Predictions of a model fitted to DFT for real and hypothetical materials (not calculations)

ML-r2SCAN+rVV10 predicts that PbS(100) (Fm-3m) on a LaCu2P2(0001) (P-3m1) substrate has an interface dipole of -0.67 eV.
ML-r2SCAN+rVV10 predicts that R3c LiTaO3(11-20) on R-3m B6O(10-11) has an interface dipole of -1.30 eV.
ML-r2SCAN+rVV10 predicts that ZrRu(100) (Pm-3m) on a LaP(100) (Fm-3m) substrate has an interface dipole of 0.73 eV.
ML-r2SCAN+rVV10 predicts that R-3m NaYS2(0001) on P63mc GaN(10-10) has an interface dipole of -2.32 eV.
ML-r2SCAN+rVV10 predicts that PbClF(001) (P4/nmm) on a CdS(100) (F-43m) substrate has an interface dipole of -0.04 eV.
ML-r2SCAN+rVV10 gives SrY2O4(001) (Pnma) on a Cu3VS4(100) (P-43m) substrate an interface dipole of -0.20 eV.
ML-r2SCAN+rVV10 gives V2AlC(10-10) (P63/mmc) on a Gd2O3(110) (Ia-3) substrate an interface dipole of 2.43 eV.
ML-r2SCAN+rVV10 gives P-3m1 PtSe2(0001) on Cmcm DyCl3(010) an interface dipole of 0.20 eV.
ML-r2SCAN+rVV10 predicts that C(0001) (P63/mmc) on a CuInSe2(101) (I-42d) substrate has an interface dipole of -0.42 eV.
ML-r2SCAN+rVV10 gives PbS(110) (Fm-3m) on a Sb2S3(100) (Pnma) substrate an interface dipole of -0.04 eV.
ML-r2SCAN+rVV10 predicts that CoPt(001) (P4/mmm) on a Li3TaO4(001) (C2/c) substrate has an interface dipole of 0.92 eV.
ML-r2SCAN+rVV10 gives AlInN2(100) (Pmc21) [wurtzite (11-20)] on a Cu3TaS4(100) (P-43m) substrate an interface dipole of 0.82 eV.